Compound & Symmetry & Case & Theory & Vacuum work function [eV] \\
\hline
MnOs3In2 & P-3m1 & (0001) surface & ML-r2SCAN & 4.5 \\
cubic NiMn$_2$Se$_4$ & Fd-3m & (111) surface & ML-r2SCAN & 4.8 \\
monoclinic Sr$_3$PdGa$_3$ & C2/m & (31-1) surface & ML-r2SCAN & 2.9 \\
Yb3EuSb4 & P63mc & (11-20) surface & ML-r2SCAN & 4.1 \\